Rough figures, taken from calculations and perturbed at random.

Our approximate hybrid DFT (HSE06) estimate of the binding energy (positive if they attract) (between neutral defects) for O on C's site next to a vacancy of C in 4H-SiC (P63mc) is 2.84 eV.
Here the segregation energy (from the interior of In0.25Ga0.75N) for Fe in place of Ga or In at the interface of In0.25Ga0.75N on GaN(0001) (2.85×10¹⁴ per cm²) (remark: a nearly equal site gives another shift) is given by approximate DFT (r2SCAN) as 0.04 eV.
In approximate hybrid DFT (HSE06), the transition level above valence band (+4/+2) associated with the Al_Ga–N_O pair in InGaZnO4 (P2/m, ordered alloy structure) (remark: Al_Ga–N_O(+4) has rearranged away from the named sites; Al_Ga–N_O(+4) may not be converged) is 1.24 eV.
Method: approximate DFT (r2SCAN); property: segregation energy (from the interior of AlAs); structure: Be in place of Al or Ga at the interface of AlAs on GaAs(001) (1.56×10¹⁴ per cm²); value: -0.4 eV.
For monolayer PtTe2 on Sb(0001), the approximate r2SCAN+rVV10 unrelaxed work of separation is 0.0 J/m².
Note that the approximate DFT (r2SCAN) partition energy (inside In0.5Al0.5As less inside InP) for Se incorporated on As or P sites at the In0.5Al0.5As/InP(001) heterojunction interface (incorporated dose: 1.43x10^14 at/cm2) is 0.1 eV.
Density functional theory with approximate HSE06 + spin-orbit coupling puts the electron barrier from the first layer into the second for GaAs0.375Sb0.625/InAs0.4375Sb0.5625 on GaSb(001) (remark: a layer has next to no gap) at about -0.24 eV.
Method: approximate HSE06 + spin-orbit coupling; property: hole barrier from the first layer into the second; structure: the interface of Si1−xGex (x = 0.5625) with Si0.90625Ge0.0625Sn0.03125, (001) orientation, at the in-plane lattice constant of Si0.25Ge0.75; value: about 0.17 eV.
Here the electron barrier for Sc5Si3 on top of silicon (111), with N segregation (remark: this method failed its lab check) is given by approximate r2SCAN with HSE06 band edges as about -0.1 eV.
The migration barrier (in all three dimensions) obtained with approximate DFT (r2SCAN) for migration of the Te_C–Vac_C pair in diamond-cubic C (q = 0) (remark: r2SCAN's barrier changed by -0.51 eV from the smaller supercell to the larger, so it may not be converged in the cell's size) is about 10.81 eV.
